Neural-network predictions for known or invented materials (not first-principles results)

When InPt4Cr4 intermetallic (space group I4/mmm) is calculated with ML-r2SCAN, the rigidity modulus is 75 GPa.